Q: What does ML-r2SCAN+rVV10 with HSE06 band edges give for Sn(100) on GeO2(101) (rutile structure)?
A: The n-type SBH is 0.61 eV.

Task: estimate the ML-r2SCAN+rVV10 result for amorphous Se0.82As0.13Ge0.05 (remark: a learned potential made the glass).
Answer: Young's modulus (Y) 12.6 GPa

Task: estimate the ML-r2SCAN with HSE06 band edges result for a ZrN contact to AlGaN2(10-10) (remark: this method failed a lab check).
Answer: n-type SBH 1.43 eV

Task: estimate the ML-r2SCAN meta-GGA result for crystalline MoSnN2 on amorphous HfO2 (remark: a learned potential made the glass; this method failed a lab check).
Answer: effective gate work function φm,eff 4.16 eV

Task: estimate the ML-HSE06 + SOC result for the interface of Hg0.0625Zn0.9375S0.375Te0.625 with GaSb0.5625As0.4375 on InP(001) (remark: this method failed a lab check).
Answer: valence-band offset (Hg0.0625Zn0.9375S0.375Te0.625 minus GaAs0.4375Sb0.5625) -0.72 eV

Task: estimate the ML-r2SCAN meta-GGA result for amorphous N0.3C0.28H0.25La0.17 (ρ = 2.798 g/cm³) (remark: a learned potential made the glass).
Answer: static dielectric constant ε0 14.2

Q: What does ML-r2SCAN meta-GGA give for La8SiSn2 (C2/m)?
A: The predicted band gap is 0.00 eV.

Q: What does ML-r2SCAN+rVV10 give for amorphous Hf0.65Ti0.22Nb0.13O2.06 (remark: a learned potential made the glass)?
A: The ΔEf is -3.52 eV per atom.

Task: estimate the ML-r2SCAN meta-GGA result for Ba3B7O13F (R3c) (calculated at 300 K).
Answer: phonon thermal conductivity of the isotopically pure crystal 1.81 W/(m K)

Q: What does ML-r2SCAN+rVV10 with HSE06 band edges give for La_{Sr} in SrAu2S2 (I41/amd) (at the allowed chemical potentials that minimize its formation energy) (remark: further charges may be stable)?
A: The defect formation energy with EF halfway between the VBM and CBM is 0.84 eV.

Task: estimate the ML-r2SCAN+rVV10 result for Fm-3m YP(100)/P42/mnm CrO2(100) (remark: this method failed a lab check).
Answer: ideal work of separation 1.71 J m⁻²

Task: estimate the ML-r2SCAN+rVV10 result for amorphous La43Si38Hf19 oxide (remark: a learned potential made the glass).
Answer: ΔEf -3.51 eV per atom

Q: What does ML-r2SCAN+rVV10 with HSE06 band edges give for a film of Cmcm CrB(010) on Pnma PrScO3(100) (remark: this method failed a lab check; 4f levels left out)?
A: The n-type SBH is 2.17 eV.

Task: estimate the ML-r2SCAN with HSE06 band edges result for an YB2 contact to H-terminated diamond(110) (remark: this method failed a lab check).
Answer: n-type SBH 4.36 eV

Task: estimate the ML-r2SCAN+rVV10 result for CuGa5Se8 (P-42m).
Answer: bulk modulus K 48.0 GPa

Q: What does an ML model of a dielectric-dependent hybrid + SOC give for β-Al0.75In0.5Ga0.75O3/β-Al0.25Ga1.75O3 on β-AlGaO3(−201) (remark: this method failed a lab check)?
A: The valence-band offset (β-Al0.75In0.5Ga0.75O3 minus β-Al0.25Ga1.75O3) is 0.39 eV.

Q: What does ML-r2SCAN meta-GGA give for ZrTi2Ni9 (R-3m)?
A: The enthalpy of formation is -0.40 eV per atom.

Q: What does ML-r2SCAN meta-GGA give for the (10-1) face of Ca5Zn2 (C2/c)?
A: The vacuum work function is 2.80 eV.

Task: estimate the ML-r2SCAN meta-GGA result for Ca2GaSb2 (P4/mbm).
Answer: predicted band gap 0.00 eV

Q: What does ML-r2SCAN+rVV10 with HSE06 band edges give for Sr-terminated orthorhombic perovskite-structured SrSnO3(010) covered by Zn(0001)?
A: The n-type SBH is 0.42 eV.

Q: What does ML-r2SCAN meta-GGA give for Ba24Zr3TcO31F (P4mm)?
A: The predicted band gap is 1.01 eV.

Q: What does ML-r2SCAN meta-GGA give for the Al_Ca–Ca_Al double antisite in Ca3Al2N4 (C2/c) (charge: 0)?
A: The antisite pair formation energy (nearby sites) is 3.84 eV.

Task: estimate the ML-r2SCAN meta-GGA result for Ca2BeMoO6 (P21/c).
Answer: electron effective mass m* 1.59 m_e

Task: estimate the ML model of the study of a defect (r2SCAN, against HSE06's band edges) result for Ta_{i} in NdTaO4 (P2/c) (remark: further charges may be stable).
Answer: E_f(defect) at EF = (EV + EC)/2 for the most favorable chemical potentials 1.62 eV